Surrogate-model predictions

compound & space group & case & theory & result \\
\hline
4H-SiC & - & Bi-Be pair (Bi_C–Be_Si) & ML-estimated DFT-HSE06 & pairing energy for (Be_Si-Bi_C)^0 from Be_Si^- + Bi_C^+ (positive means attraction) 2.87 eV \\
monoclinic HfO2 & - & vacancy-In pair (Va_Hf–In_Hf) & estimated DFT-HSE06 & pairing energy for Fermi level in the middle of the gap (positive means attraction) -0.66 eV \\
Si & - & Sb-Cl pair (Sb_Si–Cl_Si) & surrogate DFT-HSE06 & pairing energy for neutral pair from neutral constituents (positive means attraction) 1.23 eV \\
θ-Al2O3 & C2/m, no. 12 & W-B pair (W_Al–B_Al) & ML-DFT-HSE06 & pairing energy for neutral pair from neutral constituents (positive means attraction) 0.27 eV \\